Approximate values from a learned model for possibly hypothetical materials:

## tetragonal B28 Ca7 Nb6 Ru28 Zr1 in #123
ML-DFT (r2SCAN) results
predicted energy band gap: 0.00 eV

## silicon-boron-carbon-hydrogen glass (38 at.% Si, 5 at.% B, 46 at.% C and 11 at.% H, ρ = 2.181 g/cm³)
ML-r2SCAN+rVV10 results
remark: a learned potential made the glass
elastic modulus (E): 172 GPa

## single-layer arsenene in contact with AuIn2 (111)
ML-r2SCAN+rVV10 with HSE06 band edges results
remark: this method failed a lab check
Schottky barrier to the conduction band: 0.66 eV

## tetragonal Sn (110) deposited on cubic C (110)
ML-r2SCAN+rVV10 with HSE06 band edges results
remark: this method failed a lab check
Schottky barrier to the conduction band: 4.24 eV

## tetragonal gallium sesquiselenide (Ga2Se3) in #127, (110) surface plane
ML-DFT (r2SCAN) results
ionization potential: 5.89 eV

## tetragonal B1 Nb9 Sc5 Te12 (310) surface in #87
ML-DFT (r2SCAN) results
specific surface energy: 0.48 J m⁻²

## trigonal N4 Nb1 Ti3 in #164, neutral Nb vacancy defect, at the Nb-rich extreme
ML-DFT (r2SCAN) results
formation energy E_f: 1.37 eV

## Ta0.66La0.18Si0.12Ti0.04O2.24 glass
ML-r2SCAN+rVV10 results
remark: a learned potential made the glass
formation energy per atom: -3.18 eV atom⁻¹